These calculated values have been blurred a little, so none is exact

Calculations on the S_C-F_i complex in 4H-SiC with approximate HSE06 yield a binding energy of the complex formed via S_C(+2) + F_i(+1) → S_C–F_i(+3) of -0.33 eV.
Calculations on the first-neighbour pair formed by Ba at a site normally held by Hf and Mg substituting for Hf in monoclinic HfO2 with approximate HSE06 (remark: the host may rearrange around Ba_Hf–Mg_Hf(-2); the host may rearrange around Ba_Hf(0)) yield an association energy for Ba_Hf(0) + Mg_Hf(-2) → Ba_Hf–Mg_Hf(-2) of 1.71 eV.
With approximate HSE06, we obtain for a complex of Y substituting for Al and Zn replacing an Al atom in α-Al2O3 a binding energy for all-neutral constituents of -0.08 eV.